Estimates, from a fitted model

Each compound, then its ML-estimated band gap [electron volts]
BiCsO2 | 2.90
La2S5Sn | 1.50
ZnSiSb2 | 1.18